# Learned estimates of DFT results

| Crystal | Space group | Case | Functional | Formation energy E_f [eV] |
|---|---|---|---|---|
| Sr2YAgS4 | P2/m | neutral yttrium vacancy defect (VY), yttrium chemical potential at its upper limit | ML-r²SCAN | 8.5 |